an ML model of the study of adsorption in HSE06+D4 (starting from r2SCAN's structures) predicts that the (100) surface of SrMoF7 [P21] has a HSE06-D4 adsorption energy of CO of -0.51 eV. ML-r2SCAN meta-GGA gives the (011) orthorhombic niobium gallium bismuth nitride Nb3Ga2Bi2N9 surface [Fmm2, No. 42] a surface energy per unit area of 1.09 J/m². ML-HSE06 hybrid DFT predicts that NiIr2Pd [P4/mmm] has a predicted electronic band gap of 0.00 eV. ML-r2SCAN+rVV10 predicts that glassy Si0.59Al0.33B0.08O1.79 (remark: a learned potential made the glass) has an elastic modulus of 74 GPa. ML-r2SCAN meta-GGA predicts that Rb2NpI6 [R-3] has a predicted electronic band gap of 1.39 eV. ML-r2SCAN meta-GGA predicts that tetragonal BiOTeSe2 [P4/nmm, No. 129] has an enthalpy of formation of -0.51 eV atom⁻¹. ML-r2SCAN+rVV10 with HSE06 band edges gives P42/nmc HfO2(001) on Fm-3m CaF2(110) a valence band lineup (film measured from the substrate) of 1.97 eV. ML-HSE06 hybrid DFT gives rhombohedral thallium terbium telluride TlTbTe2 [R-3m, No. 166] a high-frequency dielectric constant ε∞ of 8.7. ML-r2SCAN meta-GGA predicts that monoclinic Ba2SiO4 [P21/m, No. 11] has a me* of 0.49 m₀. ML-r2SCAN+rVV10 gives the SC4N2H4Cl2 homobilayer (remark: this method failed a lab check) a work of adhesion (Wad) of 0.224 J/m². ML-r2SCAN+rVV10 predicts that the cubic SrF2(110)/tetragonal SnO2(101) interface (remark: this method failed a lab check) has an ideal work of separation (W_sep) of 0.94 J/m². ML-r2SCAN meta-GGA gives cubic silver antimonide AgSb2 [Pa-3, No. 205] an average linear thermal expansivity at room temperature of 14.3 10⁻⁶/K. ML-r2SCAN+rVV10 gives glassy Y0.15As0.36Se0.49 (remark: a learned potential made the glass) an energy of formation from the elements of -0.50 eV atom⁻¹. ML-r2SCAN+rVV10 with HSE06 band edges gives monoclinic SrAl4O7(100)/kesterite Cu2ZnSnS4(100) a valence band lineup (film measured from the substrate) of -1.61 eV. ML-r2SCAN meta-GGA predicts that largely disordered Cd3Ca on amorphous Al2O3 with 7 O/nm² between them (remark: a learned potential made the glass; this method failed a lab check) has an effective metal work function of 4.28 eV. ML-r2SCAN+rVV10 predicts that the marcasite-type CuSe2(010)/rhombohedral GeTe(11-20) interface (remark: this method failed a lab check) has an ideal work of separation (W_sep) of 0.43 J/m². ML-r2SCAN meta-GGA gives orthorhombic aluminum indium gallium nitride AlIn5Ga3N9 [Ima2, No. 46] a high-frequency dielectric constant ε∞ of 6.77. ML-r2SCAN meta-GGA gives orthorhombic calcium magnesium cadmium oxide Ca3MgCdO5 [Fddd, No. 70] a me* of 0.40 m₀. ML-r2SCAN meta-GGA predicts that glassy Al0.39Mg0.39Si0.22O1.42 (remark: a learned potential made the glass) has a form. energy of -2.99 eV atom⁻¹. ML-r2SCAN with HSE06's shift predicts that amorphous N79Y21 oxide (remark: a learned potential made the glass; this method failed a lab check) has a predicted optical band gap (Tauc) of 4.58 eV. ML-HSE06 hybrid DFT gives orthorhombic copper gallium silicide Cu3GaSi [Cmcm, No. 63] a predicted electronic band gap of 0.00 eV. ML-r2SCAN meta-GGA gives orthorhombic LaMnSi2Pt7 [P212121, No. 19] a B0 of 178 GPa. ML-r2SCAN meta-GGA gives glassy Sb0.3Te0.25Se0.45 (remark: a learned potential made the glass) a total dielectric constant (electronic + ionic) of 33.4. ML-r2SCAN+rVV10 predicts that glassy hafnium scandium aluminum oxynitride (Sc/(Hf+Sc+Al) = 0.28, Al/(Hf+Sc+Al) = 0.05, N/(N+O) = 0.46) (remark: a learned potential made the glass) has an energy of formation from the elements of -2.79 eV atom⁻¹. ML-r2SCAN meta-GGA predicts that glassy Si0.62Nb0.34Al0.04O2.15 (remark: a learned potential made the glass) has a form. energy of -2.86 eV atom⁻¹. ML-r2SCAN+rVV10 gives triclinic C22H8F8I4 [P-1, No. 2] a me* of 3.6 m₀. ML-HSE06 hybrid DFT gives orthorhombic Th3Br9ClF2 [Fmm2, No. 42] a predicted electronic band gap of 4.44 eV. ML-r2SCAN meta-GGA predicts that PdRuMoO6 [P1] has an enthalpy of formation of -1.36 eV atom⁻¹. ML-HSE06 hybrid DFT predicts that interstitial P in KMg4P3 [Cmcm] (remark: further charges may be stable) has an E(+/0) - E_VBM of 0.91 eV. ML-r2SCAN meta-GGA predicts that a neutral O vacancy in Bi15Sc16NbO48 [P1] (O-rich) has a ΔEf of 4.16 eV. ML-r2SCAN meta-GGA gives paired Ni-on-Si and Si-on-Ni antisites in cubic iron nickel silicide FeNiSi [F-43m, No. 216] (charge: 0) an antisite pair formation energy (nearby sites) of 1.54 eV. ML-r2SCAN meta-GGA gives the (310) cubic silver platinum selenide AgPt5Se8 surface [F-43m, No. 216] a workfunction of 5.22 eV.